Values estimated by a neural network for real and hypothetical materials

We ran ML-r2SCAN on Al₂Cr₂MoW₃O₁₆ (space group No. 2) and found that its hole mass is 6.3 m_e.
We ran ML-r2SCAN+rVV10 on GaPd₂TeSe₂ (space group No. 11) and found that its predicted band gap is 0.00 eV.
We ran ML-r2SCAN on a single strontium impurity atom in bcc tantalum and found that its heat of solution from its element is 4.22 eV.
When Y₁₁Ge₁₂BiSbPt₇ (space group No. 160) is calculated with ML-r2SCAN, the bulk modulus is 98 GPa.
When the cubic TaN(100)/orthorhombic Ag₃PS₄(100) interface is calculated with ML-r2SCAN+rVV10 (remark: this method failed a lab check), the work of separation is 1.34 J/m².
When SrVRhO6 (space group P1) is calculated with ML-r2SCAN+U, the bulk modulus is 85 GPa.
We ran ML-HSE06+SOC on the junction between InAlSb (In fraction 0.1875) and HgZnTe (Hg fraction 0.25), pseudomorphic on InP(001) (remark: this method failed a lab check) and found that its hole barrier from the first layer into the second is 0.30 eV.
We ran ML-vdW-DF-cx on GdHBr₂ (space group No. 147) and found that its predicted band gap is 2.63 eV.
When the junction between GaAsP (P fraction 0.8125) and AlP, pseudomorphic on AlAs₀.₈₁₂₅P₀.₁₈₇₅(001) is calculated with ML-HSE06+SOC (remark: this method failed a lab check), the electron barrier from the first layer into the second is -0.45 eV.
We ran ML-r2SCAN+rVV10 on Ba₈SbAs₃Te₄ (space group No. 166) and found that its bulk modulus is 34.8 GPa.
We ran ML-r2SCAN on Mo₃MnCo₂C (space group No. 227) and found that its plasma frequency is 2.15 eV.
When Pt₃Sn(111) bonded to LaScO₃(100) is calculated with ML-r2SCAN+rVV10 with HSE06 band edges, the electron barrier is 3.02 eV.
We ran ML-r2SCAN+D3 on S₀.₇₁Sb₀.₁₈Te₀.₁₁ glass (remark: a learned potential made the glass) and found that its formation energy is -0.01 eV/atom.
We ran ML-r2SCAN+rVV10 on Rh(111) bonded to SrHfO₃(001) (remark: this method failed a lab check) and found that its work of separation is 1.57 J/m².
We ran ML-r2SCAN+rVV10 with HSE06 band edges on P6/mmm MgB2(10-11) on Pm-3m SrTiO3(100) (remark: this method failed a lab check) and found that its electron barrier is 0.16 eV.
We ran ML-r2SCAN on a LaSi₂/AlSb(001) Schottky junction and found that its interface energy is -0.06 J/m².